| compound | theory | remark | work of separation [J/m2] |
|---|---|---|---|
| AgMg(110) bonded to ZnTiO3(10−14) | ML-r2SCAN+rVV10 | this method failed a lab check | 1.4 |
| Ag(001) bonded to RuO2(101) | ML-r2SCAN+rVV10 | this method failed a lab check | 1.4 |